1. CuGa2LiS4 [I-42m], at a temperature of 300 K: ML-r²SCAN lattice thermal conductivity (c) 10.3 W/(m K)
2. BaIn6Ni2Rh [Fm-3m]: ML-r²SCAN interband ε2 (3 eV) 13.4